Surrogate-model predictions for possibly hypothetical materials

According to ML-r²SCAN with HSE06 band edges, RuO2/β-Ga2O3(001) (remark: this method failed a lab check) has a Schottky barrier height for electrons of 1.64 eV.

At the ML-r²SCAN with HSE06 band edges level, MoB/BAs(001) (remark: this method failed a lab check) shows a Schottky barrier height for electrons of 1.39 eV.

According to ML-r²SCAN with HSE06 band edges, PdSn3/diamond(001) (remark: this method failed a lab check) has a Schottky barrier height for electrons of 4.57 eV.

According to ML-r²SCAN with HSE06 band edges, OsB2/ZnO(000-1) (remark: this method failed a lab check) has a Schottky barrier height for electrons of -0.02 eV.

At the ML-r²SCAN with HSE06 band edges level, V2C on β-Ga2O3(001) (remark: this method failed a lab check) shows a Schottky barrier height for electrons of 0.07 eV.

According to ML-r²SCAN with HSE06 band edges, Ti3Ir/Ge(001) (remark: this method failed a lab check) has a Schottky barrier height for electrons of 0.43 eV.

According to ML-r²SCAN with HSE06 band edges, RhGa/SiGe(110) (remark: this method failed a lab check) has a Schottky barrier height for electrons of 0.75 eV.

According to ML-r²SCAN with HSE06 band edges, TaRu/Si(111), with Hf segregation (remark: this method failed a lab check) has a Schottky barrier height for electrons of 0.45 eV.

At the ML-r²SCAN with HSE06 band edges level, YB12/β-Ga2O3(100) (remark: this method failed a lab check) shows a Schottky barrier height for electrons of 0.18 eV.

At the ML-r²SCAN with HSE06 band edges level, YSn3/6H-SiC(000-1) (remark: this method failed a lab check) shows a Schottky barrier height for electrons of 2.10 eV.

According to ML-r²SCAN with HSE06 band edges, RuZn3 on CdTe(001) (remark: this method failed a lab check) has a Schottky barrier height for electrons of 0.27 eV.

According to ML-r²SCAN with HSE06 band edges, WRh3/diamond(111) (remark: this method failed a lab check) has a Schottky barrier height for electrons of 4.33 eV.